Compound  Method  Remark  Result
NaMgF$_3$(010)/B$_6$P(10$\bar{1}$1) heterojunction  ML-r²SCAN+rVV10 with HSE06 band edges  -  barrier height for holes going from NaMgF$_3$ to B$_6$P -3.89 eV
I41/amd BaCu2O2(101) on Cmcm InI(001)  ML-r²SCAN+rVV10 with HSE06 band edges  -  barrier height for holes going from BaCu$_2$O$_2$ to InI -0.46 eV
BaNiO₃(11-20) [P6₃/mmc]/ZnGeN₂(010) [Pna2₁] junction  ML-r²SCAN+rVV10 with HSE06 band edges  -  barrier height for holes going from BaNiO$_3$ to ZnGeN$_2$ -1.49 eV
R3c Ag3AsS3(11-20) on I-42d CuInSe2(101)  ML-r²SCAN+rVV10 with HSE06 band edges  -  barrier height for holes going from Ag$_3$AsS$_3$ to CuInSe$_2$ 0.02 eV
Nd$_2$O$_2$Se(01$\bar{1}$1)/NdRhO$_3$(001) heterojunction  ML-r²SCAN+rVV10 with HSE06 band edges  4f levels left out  barrier height for holes going from Nd$_2$O$_2$Se to NdRhO$_3$ 0.40 eV
YCuS$_2$(100)/B$_6$As(10$\bar{1}$1) heterojunction  ML-r²SCAN+rVV10 with HSE06 band edges  -  barrier height for holes going from YCuS$_2$ to B$_6$As 0.19 eV
ZnCl$_2$(110)/Au$_2$O$_3$(100) heterojunction  ML-r²SCAN+rVV10 with HSE06 band edges  -  barrier height for holes going from ZnCl$_2$ to Au$_2$O$_3$ -0.88 eV
F-43m ZnSe(110) on P21/c Bi2O3(010)  ML-r²SCAN+rVV10 with HSE06 band edges  -  barrier height for holes going from ZnSe to Bi$_2$O$_3$ 0.73 eV
P-3m1 Mg3Sb2(01-11) on F-43m CdS(110)  ML-r²SCAN+rVV10 with HSE06 band edges  -  barrier height for holes going from Mg$_3$Sb$_2$ to CdS 1.88 eV
NaBr(100)/Si$_2$N$_2$O(110) heterojunction  ML-r²SCAN+rVV10 with HSE06 band edges  -  barrier height for holes going from NaBr to Si$_2$N$_2$O -0.24 eV
BiOF(001)/ThOTe(001) heterojunction  ML-r²SCAN+rVV10 with HSE06 band edges  -  barrier height for holes going from BiOF to ThOTe -2.59 eV
Immm CsO(011) on Fm-3m SnTe(111)  ML-r²SCAN+rVV10 with HSE06 band edges  -  barrier height for holes going from CsO to SnTe -0.48 eV
CsN$_3$(110)/BiF$_3$(100) heterojunction  ML-r²SCAN+rVV10 with HSE06 band edges  -  barrier height for holes going from CsN$_3$ to BiF$_3$ 2.86 eV
AlAs(110)/As$_2$Te$_3$(201) heterojunction  ML-r²SCAN+rVV10 with HSE06 band edges  -  barrier height for holes going from AlAs to As$_2$Te$_3$ -0.32 eV
BeO(0001)B/Li$_3$As(0001) heterojunction  ML-r²SCAN+rVV10 with HSE06 band edges  -  barrier height for holes going from BeO to Li$_3$As -4.85 eV
RbLaS₂(10-14) [R-3m]/ZnS(110) [F-43m] junction  ML-r²SCAN+rVV10 with HSE06 band edges  -  barrier height for holes going from RbLaS$_2$ to ZnS -0.04 eV
TmNiSb(110)/Si(111) heterojunction, lattice match 2  ML-r²SCAN+rVV10 with HSE06 band edges  4f levels left out  barrier height for holes going from TmNiSb to Si 0.39 eV
ZnAl$_2$Se$_4$(100)/CoAsS(010) heterojunction  ML-r²SCAN+rVV10 with HSE06 band edges  -  barrier height for holes going from ZnAl$_2$Se$_4$ to CoAsS -0.63 eV
P4mm BaTiO3(100) on I41/amd GdVO4(110)  ML-r²SCAN+rVV10 with HSE06 band edges  4f levels left out  barrier height for holes going from BaTiO$_3$ to GdVO$_4$ 1.29 eV
Sb$_2$Se$_3$(100)/tetragonal GeO$_2$(110) heterojunction  ML-r²SCAN+rVV10 with HSE06 band edges  -  barrier height for holes going from Sb$_2$Se$_3$ to GeO$_2$ 2.98 eV
Fm-3m Na2S(110) on Fm-3m Li2S(110)  ML-r²SCAN+rVV10 with HSE06 band edges  -  barrier height for holes going from Na$_2$S to Li$_2$S -0.16 eV
Fm-3m CaF2(110) on Fddd Ag2SO4(011)  ML-r²SCAN+rVV10 with HSE06 band edges  -  barrier height for holes going from CaF$_2$ to Ag$_2$SO$_4$ -3.09 eV
hexagonal CdS(0001)A/GaP(100) heterojunction  ML-r²SCAN+rVV10 with HSE06 band edges  -  barrier height for holes going from CdS to GaP -0.89 eV
Cmc21 K2Se3(110) on I-42d CuGaSe2(110)  ML-r²SCAN+rVV10 with HSE06 band edges  -  barrier height for holes going from K$_2$Se$_3$ to CuGaSe$_2$ -0.34 eV
Ba$_3$P$_2$O$_8$(0001)/BiOF(001) heterojunction  ML-r²SCAN+rVV10 with HSE06 band edges  -  barrier height for holes going from Ba$_3$P$_2$O$_8$ to BiOF 1.67 eV
BeS(110)/BaZrO$_3$(100) heterojunction  ML-r²SCAN+rVV10 with HSE06 band edges  -  barrier height for holes going from BeS to BaZrO$_3$ 0.63 eV
NaCl(110)/rhombohedral Al$_2$O$_3$(11$\bar{2}$3) heterojunction, lattice match 2  ML-r²SCAN+rVV10 with HSE06 band edges  -  barrier height for holes going from NaCl to Al$_2$O$_3$ -0.10 eV
La$_2$O$_2$S(01$\bar{1}$1)/CuGaSe$_2$(101) heterojunction  ML-r²SCAN+rVV10 with HSE06 band edges  -  barrier height for holes going from La$_2$O$_2$S to CuGaSe$_2$ -1.16 eV
cubic CdSe(110)/BaSi$_2$O$_5$(100) heterojunction  ML-r²SCAN+rVV10 with HSE06 band edges  -  barrier height for holes going from CdSe to BaSi$_2$O$_5$ 1.78 eV
AlF$_3$(0001)/Ca$_2$GeO$_4$(100) heterojunction  ML-r²SCAN+rVV10 with HSE06 band edges  -  barrier height for holes going from AlF$_3$ to Ca$_2$GeO$_4$ -4.40 eV
CaTiO$_3$(100)/MgF$_2$(100) heterojunction  ML-r²SCAN+rVV10 with HSE06 band edges  -  barrier height for holes going from CaTiO$_3$ to MgF$_2$ 2.69 eV
Cr$_2$O$_3$(01$\bar{1}$2)/YN(100) heterojunction  ML-r²SCAN+rVV10 with HSE06 band edges  -  barrier height for holes going from Cr$_2$O$_3$ to YN -1.66 eV